the Ba0.5Ca0.5Zr0.75Ge0.25O3/Ba0.5Sr0.5TiO3 heterojunction on a (001) SrTiO3 substrate was studied in an ML model of a dielectric-dependent hybrid + SOC (remark: this method failed a lab check), where its conduction-band edge of Ba0.5Sr0.5TiO3 above that of Ba0.5Ca0.5Zr0.75Ge0.25O3 equals -1.85 eV.
the NaTaO3/SrHf0.5Ge0.5O3 heterojunction on a (001) KTa0.5Nb0.5O3 substrate was studied in an ML model of a dielectric-dependent hybrid + SOC (remark: this method failed a lab check), where its conduction-band edge of SrHf0.5Ge0.5O3 above that of NaTaO3 equals 2.55 eV.
Within an ML model of a dielectric-dependent hybrid + SOC, the BaSn0.5Ge0.5O3/LaScO3 heterojunction on a (001) BaSn0.25Ti0.75O3 substrate (remark: this method failed a lab check) is found to have a conduction-band edge of LaScO3 above that of BaSn0.5Ge0.5O3 of 3.95 eV.
Within an ML model of a dielectric-dependent hybrid + SOC, the LaAl0.25Y0.75O3/LaAlO3 heterojunction on a (001) La0.5Bi0.5InO3 substrate (remark: this method failed a lab check) is found to have a conduction-band edge of LaAlO3 above that of LaAl0.25Y0.75O3 of -1.49 eV.
the β-(Al0.75Ga0.25)2O3/β-Al1.25In0.5Ga0.25O3 heterojunction on a (010) β-Al0.5Ga1.5O3 substrate was studied in an ML model of a dielectric-dependent hybrid + SOC (remark: this method failed a lab check), where its conduction-band edge of β-Al1.25In0.5Ga0.25O3 above that of β-Al1.5Ga0.5O3 equals -1.18 eV.
Within an ML model of a dielectric-dependent hybrid + SOC, the PbSnO3/BaZrO3 heterojunction on a (001) BaSn0.5Ge0.5O3 substrate (remark: this method failed a lab check) is found to have a conduction-band edge of BaZrO3 above that of PbSnO3 of 1.35 eV.
Within an ML model of a dielectric-dependent hybrid + SOC, the BaSnO3/BiIn0.5Y0.5O3 heterojunction on a (001) SrHfO3 substrate (remark: this method failed a lab check) is found to have a conduction-band edge of BiIn0.5Y0.5O3 above that of BaSnO3 of 1.94 eV.
the SrHf0.75Ti0.25O3/Ba0.5Sr0.5ZrO3 heterojunction on a (001) LaScO3 substrate was studied in an ML model of a dielectric-dependent hybrid + SOC (remark: this method failed a lab check), where its conduction-band edge of Ba0.5Sr0.5ZrO3 above that of SrHf0.75Ti0.25O3 equals 0.49 eV.
the NaSbO3/Sr0.5Ca0.5TiO3 heterojunction on a (001) SrTiO3 substrate was studied in an ML model of a dielectric-dependent hybrid + SOC (remark: this method failed a lab check), where its conduction-band edge of Sr0.5Ca0.5TiO3 above that of NaSbO3 equals 1.35 eV.
the β-(Al0.625Ga0.375)2O3/β-Al1.25In0.25Ga0.5O3 heterojunction on a (−201) β-Al0.75Ga1.25O3 substrate was studied in an ML model of a dielectric-dependent hybrid + SOC (remark: this method failed a lab check), where its conduction-band edge of β-Al1.25In0.25Ga0.5O3 above that of β-Al1.25Ga0.75O3 equals -0.31 eV.
Within an ML model of a dielectric-dependent hybrid + SOC, PbHf0.5Sn0.5O3/KNbO3 on SrTiO3(001) (remark: this method failed a lab check) is found to have a conduction-band edge of KNbO3 above that of PbHf0.5Sn0.5O3 of -1.02 eV.
BaHf0.75Ti0.25O3/Sr0.5Pb0.5Sn0.75Ti0.25O3 on Ba0.5Pb0.5Hf0.25Sn0.75O3(001) was studied in an ML model of a dielectric-dependent hybrid + SOC (remark: this method failed a lab check), where its conduction-band edge of Sr0.5Pb0.5Sn0.75Ti0.25O3 above that of BaHf0.75Ti0.25O3 equals 0.16 eV.
the LaAl0.25Sc0.75O3/PbHfO3 heterojunction on a (001) SrZr0.75Sn0.25O3 substrate was studied in an ML model of a dielectric-dependent hybrid + SOC (remark: this method failed a lab check), where its conduction-band edge of PbHfO3 above that of LaAl0.25Sc0.75O3 equals -2.02 eV.
CaSnO3/Sr0.5Pb0.5SnO3 on BaZr0.75Ti0.25O3(001) was studied in an ML model of a dielectric-dependent hybrid + SOC (remark: this method failed a lab check), where its conduction-band edge of Sr0.5Pb0.5SnO3 above that of CaSnO3 equals -0.08 eV.
the LaLuO3/PbSnO3 heterojunction on a (001) KTa0.75Nb0.25O3 substrate was studied in an ML model of a dielectric-dependent hybrid + SOC (remark: this method failed a lab check), where its conduction-band edge of PbSnO3 above that of LaLuO3 equals -3.40 eV.
Within an ML model of a dielectric-dependent hybrid + SOC, the LaScO3/NaSbO3 heterojunction on a (001) LSAT substrate (remark: this method failed a lab check) is found to have a conduction-band edge of NaSbO3 above that of LaScO3 of -3.54 eV.
Within an ML model of a dielectric-dependent hybrid + SOC, β-Al0.25In0.5Ga1.25O3/β-AlGaO3 on β-Al0.75Ga1.25O3(−201) (remark: this method failed a lab check) is found to have a conduction-band edge of β-AlGaO3 above that of β-Al0.25In0.5Ga1.25O3 of 1.01 eV.
the NaNbO3/LaInO3 heterojunction on a (001) SrTiO3 substrate was studied in an ML model of a dielectric-dependent hybrid + SOC (remark: this method failed a lab check), where its conduction-band edge of LaInO3 above that of NaNbO3 equals 1.90 eV.
Within an ML model of a dielectric-dependent hybrid + SOC, the SrZr0.5Sn0.5O3/LaScO3 heterojunction on a (001) NdGaO3 substrate (remark: this method failed a lab check) is found to have a conduction-band edge of LaScO3 above that of SrZr0.5Sn0.5O3 of 0.03 eV.
the SrZr0.25Ge0.75O3/SrSnO3 heterojunction on a (001) SrTiO3 substrate was studied in an ML model of a dielectric-dependent hybrid + SOC (remark: this method failed a lab check), where its conduction-band edge of SrSnO3 above that of SrZr0.25Ge0.75O3 equals -0.73 eV.
the BaTiO3/K0.5Ag0.5TaO3 heterojunction on a (001) KTaO3 substrate was studied in an ML model of a dielectric-dependent hybrid + SOC (remark: this method failed a lab check), where its conduction-band edge of K0.5Ag0.5TaO3 above that of BaTiO3 equals 0.29 eV.
Within an ML model of a dielectric-dependent hybrid + SOC, the Sr0.5Pb0.5HfO3/PbTiO3 heterojunction on a (001) SrTiO3 substrate (remark: this method failed a lab check) is found to have a conduction-band edge of PbTiO3 above that of Sr0.5Pb0.5HfO3 of -1.36 eV.
Within an ML model of a dielectric-dependent hybrid + SOC, the β-(Al0.375Ga0.625)2O3/β-(Al0.75Ga0.25)2O3 heterojunction on a (001) β-Al1.25In0.25Ga0.5O3 substrate (remark: this method failed a lab check) is found to have a conduction-band edge of β-Al1.5Ga0.5O3 above that of β-Al0.75Ga1.25O3 of 0.67 eV.
the Ba0.5Pb0.5TiO3/SrTiO3 heterojunction on a (001) NdGaO3 substrate was studied in an ML model of a dielectric-dependent hybrid + SOC (remark: this method failed a lab check), where its conduction-band edge of SrTiO3 above that of Ba0.5Pb0.5TiO3 equals 0.21 eV.